Properties predicted by machine learning for materials that may not exist (not first-principles results):

Calculations on a Sb_Te center in Cd1 Cu2 Si1 Te4 in I4̄2m (in the growth that favours it most) with ML-r2SCAN+rVV10 with HSE06 band edges (remark: further charges may be stable) yield an energy of formation for net charge -1 with the electron chemical potential at the VBM of 1.53 eV.
With ML-r2SCAN with HSE06 band edges, we obtain for a Ga_In center in Cu1 In1 S5 Zn3 in P1 (in the growth that favours it most) (remark: further charges may be stable) an energy of formation for net charge -1 with the electron chemical potential at the VBM of 2.66 eV.
With ML-r2SCAN with HSE06 band edges, we obtain for a Rb_Ru center in rubidium hexafluororuthenate(V) (RbRuF₆) in R3̄m (in the growth that favours it most) (remark: further charges may be stable) an energy of formation for net charge -1 with the electron chemical potential at the VBM of 7.96 eV.
With ML-r2SCAN with HSE06 band edges, we obtain for a V_Rb center in Cs1 Rb1 Se1 Si1 Te2 in C2/m (in the growth that favours it most) (remark: further charges may be stable) an energy of formation for net charge -1 with the electron chemical potential at the VBM of 1.70 eV.
Calculations on Mn on Y's site in Y3ONSe2 in Pc (in the growth that favours it most) with ML-r2SCAN with HSE06 band edges (remark: further charges may be stable) yield an energy of formation for net charge -1 with the electron chemical potential at the VBM of 3.48 eV.
Calculations on N on O's site in Sr2Bi2O2Se3 in C2/m (in the growth that favours it most) with ML-r2SCAN with HSE06 band edges (remark: further charges may be stable) yield an energy of formation for net charge -1 with the electron chemical potential at the VBM of 3.87 eV.
Calculations on interstitial H in HfZr3O8 in I-42m (in the growth that favours it most) with ML-r2SCAN with HSE06 band edges (remark: further charges may be stable) yield an energy of formation for net charge -1 with the electron chemical potential at the VBM of 6.14 eV.
With ML-r2SCAN+rVV10 with HSE06 band edges, we obtain for interstitial H in Er2MgSe4 in Fd-3m (in the growth that favours it most) (remark: further charges may be stable) an energy of formation for net charge -1 with the electron chemical potential at the VBM of 3.37 eV.